Estimates, from a fitted model

For each compound: ML-estimated formation enthalpy [eV atom⁻¹]; ML-estimated highest phonon frequency [meV]; ML-estimated thermal conductivity κ [W/(cm K)]; ML-estimated polycrystalline bulk modulus [gigapascals]
intermetallic Rb<sub>4</sub>Sn<sub>9</sub> -0.26, 22.4, 0.0098, 18.1
intermetallic CuNb<sub>2</sub> 0.02, 33.0, 0.284, 177
intermetallic La<sub>3</sub>Ga<sub>11</sub> -0.55, 28.7, 0.240, 74
Ni0.92Fe0.08Sb3Te0.004 -0.15, 28.9, 0.140, 87
CsBrF<sub>4</sub> -1.71, 67.9, 0.0057, 12.5
AuF4 -0.98, 79.0, 0.0225, 21.7
lutetium oxide (LuO<sub>2</sub>) -3.35, 99.1, 0.068, 185
AlCdSiO4F -2.92, 125, 0.0379, 131
nickel rhodium germanide (Ni<sub>0.6</sub>Rh<sub>0.4</sub>Ge) -0.41, 35.7, 0.153, 152
intermetallic ZrEu<sub>3</sub> -0.04, 14.9, 0.055, 18.0
intermetallic NbAl<sub>1.32</sub>Cu<sub>0.68</sub> -0.43, 54.4, 0.246, 158
potassium mercury hydride (K<sub>4</sub>HgH<sub>6</sub>) -0.25, 143, 0.0166, 14.4
TmClSe -2.31, 30.3, 0.0342, 31.3
intermetallic Ti<sub>2</sub>MnAu -0.32, 35.1, 0.150, 153
cerium titanium sulfide (CeTi<sub>2</sub>S<sub>6</sub>) -1.66, 47.9, 0.0156, 55
Ta<sub>2</sub>Ag<sub>2</sub>As<sub>2</sub>O<sub>11</sub> -1.89, 124, 0.0179, 88
intermetallic CuPb<sub>3</sub> (I-42m) 0.06, 15.6, 0.198, 48.2
rubidium sodium oxide (RbNaO) -1.31, 40.3, 0.0165, 35.5
indium selenide (InSe<sub>3</sub>) -0.41, 31.9, 0.0102, 22.4
lithium neodymium oxide (LiNdO<sub>2</sub>) -3.11, 68.5, 0.0247, 108
Mg3Hg4 -0.19, 26.3, 0.409, 48.6
CuSeO<sub>4</sub> (Pmn2<sub>1</sub>) -0.82, 117, 0.0318, 54
(NLi4)2WBr6 -1.31, 86.9, 0.0142, 26.1
Ca2CoMoO6 -2.52, 97.3, 0.0236, 147
CuMn(OH)<sub>6</sub> -1.16, 372, 0.0212, 48.1
CaZn3B2S7 -1.00, 108, 0.0155, 47.0
Ba4Sb3Se8Cl -1.38, 28.4, 0.0056, 31.6
GdClS -2.48, 39.1, 0.0140, 61
sodium sulfide (Na<sub>2</sub>S<sub>3</sub>) -0.84, 58.6, 0.0168, 21.3
BaTaO2 -2.35, 56.8, 0.0420, 144
AgHF<sub>2</sub> -1.38, 190, 0.0106, 34.9
Zn3CCl9 -1.13, 114, 0.0094, 15.3